Estimates from a network trained on simulations for known or invented materials (not calculations):

Calculations on CaTb2S4 [Pnma] with ML-DFT-r2SCAN yield a low-frequency dielectric constant of 16.4.
Calculations on CuPdZrS4 [Imma] with ML-DFT-HSE06 yield a predicted VBM–CBM gap of 0.00 eV.
Calculations on the junction between Al0.5Ga0.5N and In0.3125Ga0.6875N grown on Al0.5625Ga0.4375N(10−10) with ML-HSE06 + SOC (remark: this method failed a lab check) yield a conduction band discontinuity ΔE_c (positive if higher in In0.3125Ga0.6875N) of -1.31 eV.
With ML-DFT-HSE06, we obtain for Tm9Hf6Ni2S13 [P2/m] (remark: 4f levels left out) a predicted VBM–CBM gap of 0.00 eV.
With ML-r2SCAN+rVV10, we obtain for ZnScInSe4 [I4/mcm] a predicted VBM–CBM gap of 0.70 eV.
Calculations on a (131) slab of AlNi4Pt [Cmmm] with ML-DFT-r2SCAN yield a workfunction of 4.88 eV.
Calculations on Mg3HfZr12 [P4/mmm] with ML-DFT-r2SCAN yield a G-modulus of 41.6 GPa.
Calculations on Nb3Ge7Ru7Rh7O49 [Pmma] with ML-DFT-HSE06 yield a predicted VBM–CBM gap of 0.74 eV.